Surrogate-model predictions for possibly hypothetical materials:

With ML-r2SCAN+rVV10, we obtain for a-SiC2.125 (ρ = 2.116 g/cm³) (remark: a learned potential made the glass) a formation energy E_f of 0.6 eV per atom.

With ML-r2SCAN+rVV10, we obtain for a-Si-Zr-Ti-O (cation ratio Si:Zr:Ti = 39:38:23) (remark: a learned potential made the glass) a formation energy E_f of -3.3 eV per atom.

With ML-r2SCAN+rVV10, we obtain for amorphous Al71Sr18Co11 oxynitride with 5% N (remark: a learned potential made the glass) a formation energy E_f of -3.0 eV per atom.

Calculations on a-Se-Zr-Si-S (22 at.% Zr, 13 at.% Si and 12 at.% S, balance Se) with ML-r2SCAN+rVV10 (remark: a learned potential made the glass) yield a formation energy E_f of -0.9 eV per atom.

Calculations on amorphous tin aluminum silicon indium oxide (Al/(Sn+Al+Si+In) = 0.12, Si/(Sn+Al+Si+In) = 0.1, In/(Sn+Al+Si+In) = 0.08) with ML-r2SCAN+rVV10 (remark: a learned potential made the glass) yield a formation energy E_f of -2.0 eV per atom.

Calculations on a-Ge-As-Te-S (27 at.% As, 23 at.% Te and 17 at.% S, balance Ge) with ML-r2SCAN+rVV10 (remark: a learned potential made the glass) yield a formation energy E_f of 0.0 eV per atom.

With ML-r2SCAN+rVV10, we obtain for amorphous Si56B31Sc13 oxide (remark: a learned potential made the glass) a formation energy E_f of -2.9 eV per atom.

With ML-r2SCAN+rVV10, we obtain for a-Se-Te-As-Ge (14 at.% Te, 13 at.% As and 11 at.% Ge, balance Se) (remark: a learned potential made the glass) a formation energy E_f of 0.0 eV per atom.

Calculations on amorphous tantalum lanthanum oxide (La/(Ta+La) = 0.26) with ML-r2SCAN+rVV10 (remark: a learned potential made the glass) yield a formation energy E_f of -3.2 eV per atom.

Calculations on a-Hf-Ti-Si-O (cation ratio Hf:Ti:Si = 75:13:12) with ML-r2SCAN+rVV10 (remark: a learned potential made the glass) yield a formation energy E_f of -3.6 eV per atom.

Calculations on a-SiMgYBON (25.7 at.% Si, 6.5 at.% Mg, 4.2 at.% Y, 1.9 at.% B, 50.5 at.% O and 11.1 at.% N) with ML-r2SCAN+rVV10 (remark: a learned potential made the glass) yield a formation energy E_f of -2.7 eV per atom.

With ML-r2SCAN+rVV10, we obtain for a-SiB0.433C1.533N0.367 (ρ = 2.914 g/cm³) (remark: a learned potential made the glass) a formation energy E_f of 0.1 eV per atom.

Calculations on a-SiLaON (26.6 at.% Si, 12 at.% La, 41.8 at.% O and 19.6 at.% N) with ML-r2SCAN+rVV10 (remark: a learned potential made the glass) yield a formation energy E_f of -2.6 eV per atom.

With ML-r2SCAN+rVV10, we obtain for a-Ni-H-Si (40 at.% H and 16 at.% Si, balance Ni, ρ = 2.226 g/cm³) (remark: a learned potential made the glass) a formation energy E_f of 0.0 eV per atom.

Calculations on amorphous Hf59Fe21Nb20 oxynitride with 50% N with ML-r2SCAN+rVV10 (remark: a learned potential made the glass) yield a formation energy E_f of -2.3 eV per atom.

With ML-r2SCAN+rVV10, we obtain for a-Se-Te-P (32 at.% Te and 18 at.% P, balance Se) (remark: a learned potential made the glass) a formation energy E_f of 0.1 eV per atom.

Calculations on amorphous Sn65C23Zn12 oxide with ML-r2SCAN+rVV10 (remark: a learned potential made the glass) yield a formation energy E_f of -1.8 eV per atom.

With ML-r2SCAN+rVV10, we obtain for amorphous Y65Ba26Hf9 oxide (remark: a learned potential made the glass) a formation energy E_f of -3.6 eV per atom.

Calculations on a-As-Zn-Si-Te (25 at.% Zn, 23 at.% Si and 11 at.% Te, balance As) with ML-r2SCAN+rVV10 (remark: a learned potential made the glass) yield a formation energy E_f of -0.1 eV per atom.

With ML-r2SCAN+rVV10, we obtain for a-Se-Te-Sb (15 at.% Te and 7 at.% Sb, balance Se) (remark: a learned potential made the glass) a formation energy E_f of 0.1 eV per atom.

Calculations on amorphous Co66B20Fe7C7 with ML-r²SCAN (remark: a learned potential made the glass) yield a formation energy E_f of 0.1 eV per atom.

With ML-r2SCAN+rVV10, we obtain for a-Te-S-Si (8 at.% S and 4 at.% Si, balance Te) (remark: a learned potential made the glass) a formation energy E_f of 0.1 eV per atom.

Calculations on a-S-Ge-Te (28 at.% Ge and 23 at.% Te, balance S) with ML-r2SCAN+rVV10 (remark: a learned potential made the glass) yield a formation energy E_f of -0.2 eV per atom.

With ML-r2SCAN+rVV10, we obtain for a-B-C-H-O (28 at.% C, 14 at.% H and 10 at.% O, balance B, ρ = 2.841 g/cm³) (remark: a learned potential made the glass) a formation energy E_f of 0.0 eV per atom.

With ML-r2SCAN+rVV10, we obtain for a-Se-Sn-S (36 at.% Sn and 10 at.% S, balance Se) (remark: a learned potential made the glass) a formation energy E_f of -0.3 eV per atom.

Calculations on amorphous phosphorus tungsten oxide (P0.83W0.17O2.585) with ML-r2SCAN+rVV10 (remark: a learned potential made the glass) yield a formation energy E_f of -2.2 eV per atom.

Calculations on amorphous Al37Sr22Ba22Co19 oxide with ML-r2SCAN+rVV10 (remark: a learned potential made the glass) yield a formation energy E_f of -3.0 eV per atom.

Calculations on amorphous B50Ta36H14 at 1.640 g/cm³ with ML-r2SCAN+rVV10 (remark: a learned potential made the glass) yield a formation energy E_f of -0.2 eV per atom.

With ML-r2SCAN+rVV10, we obtain for a-Te-As-Se (24 at.% As and 21 at.% Se, balance Te) (remark: a learned potential made the glass) a formation energy E_f of 0.1 eV per atom.

With ML-r2SCAN+rVV10, we obtain for a-Sb-Se-As (39 at.% Se and 6 at.% As, balance Sb) (remark: a learned potential made the glass) a formation energy E_f of -0.1 eV per atom.

With ML-r2SCAN+rVV10, we obtain for amorphous Al40W40Mo13Pb7 oxide (remark: a learned potential made the glass) a formation energy E_f of -2.5 eV per atom.

Calculations on amorphous Sc64Zr27Mg9 oxide with ML-r2SCAN+rVV10 (remark: a learned potential made the glass) yield a formation energy E_f of -3.7 eV per atom.